Machine-learning estimates, not calculations

1. ZnSe [F-43m], Ag migration by the interstitial mechanism, zinc-blende, charge +2: ML-estimated DFT-r2SCAN migration barrier 0.45 eV
2. argutite (germania), v_O-Mn_Ge complex: surrogate DFT-HSE06 binding energy (positive if they attract) (Mn_Ge(0) + v_O(+2) → Mn_Ge–v_O(+2)) 0.36 eV